Estimates from a network trained on simulations for possibly hypothetical materials (not calculations).

Formula; Symmetry; Case; Theory; Remark; Result
SrAuScS₃; P2₁/m, no. 11; -; ML-r2SCAN; -; transverse elastic wave velocity vt 2.3 km/s
YCoMg; Pnma, no. 62; -; ML-r2SCAN; -; absolute value of the spin polarization at EF 0 %
ZnAs₂; I4̄3m, no. 217; -; ML-r2SCAN shifted to the HSE06 gap; -; absorption coefficient at 589 nm from direct transitions 6 per μm
LaIn₂Ir₂; P4/nmm, no. 129; -; ML-r2SCAN; -; interband imaginary permittivity ε″ at 2 eV 21
ScN₂Ag₂; Pbam, no. 55; -; ML-r2SCAN; -; elastic tensor component C33 214 GPa
ZnInGaSe₂S₂; P1, no. 1; -; ML-r2SCAN; -; Poisson's coefficient ν 0.26
PbLa₅Te₆; I4̄m2, no. 119; -; ML-r2SCAN+rVV10; -; cohesion energy 5.0 eV per atom
YTiSO3; Cmce; interstitial Y; ML-DD-RSH-CAM; further charges may be stable; donor ionization energy (0/1+) 0.7 eV
ZnIn₃AsSe₄; R3m, no. 160; -; ML-r2SCAN; -; magnetization M 0.00 Bohr magnetons per atom
Rb₂BiHBr₆; P2₁2₁2, no. 18; -; ML-r2SCAN+rVV10; -; first-order pressure coefficient of the electronic gap -79 meV/GPa
cubic CdS(111)A on hexagonal GaN(112̄0), lattice match 2; -; -; ML-r2SCAN+rVV10 with HSE06 band edges; -; conduction band discontinuity ΔEc (positive if higher in CdS) -1.2 eV
CdSb₂; Cmcm, no. 63; -; ML-r2SCAN+rVV10; -; cohesive energy with SOC 2.2 eV per atom
Sc2RuGa; Fm-3m; -; ML-r2SCAN; -; interband imaginary permittivity ε″ at 0.5 eV 48
Mg₃V₄Hf₆O₂₄; P4₂/mcm, no. 132; -; ML-r2SCAN+U shifted to the HSE06 gap; -; absorption threshold for vertical transitions at α = 10 μm⁻¹ 4.1 eV
InIrO3; Cc; -; ML-HSE06; -; clamped-ion polarisability 9 Å³ per formula unit
SnSbIr₇Os₃; Fm3̄m, no. 225; -; ML-r2SCAN; -; plasmonic figure of merit −ε′/ε″ at 633 nm 0.0